Neural-network predictions.

formula	space group	theory	static k value
Fe2TiO5	Cmcm	ML-HSE06	21.9
La2Cr2O9	I2_12_12_1	ML-r2SCAN+U	12.8
Sc2As2TeO9	P-1	ML-r2SCAN	13.1
CaDyTaCdN4	P2_1/c	ML-r2SCAN	18.4
TiSnO4	Pmc2_1	ML-PBE0	29.7
MgBeNF	R-3m	ML-r2SCAN	9.2
Ho8CdHg3S16	I-4	ML-r2SCAN and r2SCAN+rVV10	19.2
Zn4O(AsO4)2	P-1	ML-r2SCAN and HSE06	10.7
Rb3Mn2Cl2F5	I4/mmm	ML-r2SCAN+U and HSE06	7.8
MnW(PO4)2	P2_1/m	ML-r2SCAN+U	8.0
Na2Hf3Sb6Te10	P2	ML-r2SCAN+rVV10	32.2
LiGaSi2HgP2N4	I-4	ML-r2SCANh	12.0
LiNbO3-type MgSnO3	-	ML-r2SCANh	10.5
Na2TeO3	P-3m1	ML-r2SCAN	7.9
Sr4CuO5	P2/m	ML-r2SCAN	14.1
NaPb2HoO6	Pmc2_1	ML-r2SCAN	21.1
Zn8Be8Ge16PN31	P1	ML-r2SCAN	9.9
Ca3Al4Zn2SnSe12	P3m1	ML-r2SCAN	12.5
Ca2TaAsO6	P2_1/c	ML-r2SCAN+U and HSE06	38.5
AgSnBr6	P-1	ML-PBEsol+U	8.8
Ba3GaS4Cl	Pnma	ML-r2SCAN and r2SCAN+rVV10	12.9
CdAc4Ti4O15	P-3c1	ML-r2SCAN	78
CuCaO2	Pna2_1	ML-HSEsol	10.1
Na2PtS2	Immm	ML-r2SCAN and r2SCAN+rVV10	9.4
V9Ni4Bi4B6O28	P-1	ML-r2SCAN+U and HSE06	12.7
Li4Mn3O8	R-3m	ML-r2SCAN+U and HSE06	14.8
CaTiVTe2S2	P-1	ML-r2SCAN+U and PBEsol+U	32.0
Ba3Sr3MnO8	P2_1/c	ML-r2SCAN	21.4
PbSnGeSe3	P3m1	ML-r2SCAN+rVV10	126
Li2LuGaSe4	I-4	ML-r2SCAN and r2SCAN+rVV10	8.4
Sr2CeSnO6	P2_1/c	ML-r2SCAN	20.0
Sr3La3Sn2SbO14	P321	ML-r2SCAN	21.1